Rough figures, taken from calculations and perturbed at random.

With approximate r2SCAN+rVV10 with HSE06 band edges, the E$_v$(MoTe$_2$) - E$_v$(V$_2$O$_5$) for the MoTe$_2$(0001) [P6$_3$/mmc]/V$_2$O$_5$(001) [P2$_1$/m] heterointerface is 2.2 eV.
Modelling the Ca$_2$Ta$_2$O$_7$(110) [Fd$\bar{3}$m]/BaSnO$_3$(110) [Pm$\bar{3}$m] heterointerface with approximate r2SCAN+rVV10 with HSE06 band edges, one finds that the E$_v$(Ca$_2$Ta$_2$O$_7$) - E$_v$(BaSnO$_3$) is about 0.97 eV.
Question: For the FeGa$_3$(001) [P4$_2$/mnm]/MgO(100) [Fm$\bar{3}$m] heterointerface, what is the E$_v$(FeGa$_3$) - E$_v$(MgO) in approximate r2SCAN+rVV10 with HSE06 band edges? Answer: about 2.9 eV.
For the CdCN$_2$(11$\bar{2}$0) [R$\bar{3}$m]/CaSnO$_3$(001) [Pnma] heterointerface, approximate r2SCAN+rVV10 with HSE06 band edges gives the E$_v$(CdCN$_2$) - E$_v$(CaSnO$_3$) as about 0.95 eV.
We report the approximate r2SCAN+rVV10 with HSE06 band edges E$_v$(BaCeO$_3$) - E$_v$(PbSe) for the BaCeO$_3$(010) [Pnma]/PbSe(100) [Fm$\bar{3}$m] heterointerface as -1.7 eV.
In approximate r2SCAN+rVV10 with HSE06 band edges, the E$_v$(CdSiAs$_2$) - E$_v$(Rh$_2$S$_3$) associated with the CdSiAs$_2$(101) [I$\bar{4}$2d]/Rh$_2$S$_3$(100) [Pbcn] heterointerface is 0.2 eV.
As for the Cu$_2$MgSiS$_4$(010) [Pmn2$_1$]/BaTe$_2$(100) [I4/mcm] heterointerface, the E$_v$(Cu$_2$MgSiS$_4$) - E$_v$(BaTe$_2$) with approximate r2SCAN+rVV10 with HSE06 band edges comes out at about -1.7 eV.
Turning to the AlGa$_3$N$_4$(010) [Cm] [wurtzite (11-20)]/Sb$_2$Te$_3$(0001) [R$\bar{3}$m] heterointerface, the approximate r2SCAN+rVV10 with HSE06 band edges E$_v$(AlGa$_3$N$_4$) - E$_v$(Sb$_2$Te$_3$) amounts to -1.52 eV.
The approximate r2SCAN+rVV10 with HSE06 band edges data give the E$_v$(Li$_2$Te) - E$_v$(Bi$_4$O$_7$) for the Li$_2$Te(111) [Fm$\bar{3}$m]/Bi$_4$O$_7$(010) [P$\bar{1}$] heterointerface as about 1.4 eV.
Based on approximate r2SCAN+rVV10 with HSE06 band edges, the E$_v$(HfSiO$_4$) - E$_v$(KMgF$_3$) for the HfSiO$_4$(100) [I4$_1$/amd]/KMgF$_3$(100) [Pm$\bar{3}$m] heterointerface is estimated at about 2.4 eV.
The approximate r2SCAN+rVV10 with HSE06 band edges data give the E$_v$(AlInN$_2$) - E$_v$(LaBO$_3$) for Pmc21 AlInN2(010) [wurtzite (10-10)] on Pnma LaBO3(101) as 1.59 eV.
The approximate r2SCAN+rVV10 with HSE06 band edges prediction for the E$_v$(GdAlO$_3$) - E$_v$(ZnTiO$_3$) of the GdAlO$_3$(100) [Pnma]/ZnTiO$_3$(10$\bar{1}$4) [R$\bar{3}$] heterointerface (remark: 4f levels left out) is about 0.58 eV.
For the BeO(11$\bar{2}$0) [P6$_3$mc]/BAs(110) [F$\bar{4}$3m] heterointerface, we find the approximate r2SCAN+rVV10 with HSE06 band edges E$_v$(BeO) - E$_v$(BAs) to be -4.34 eV.
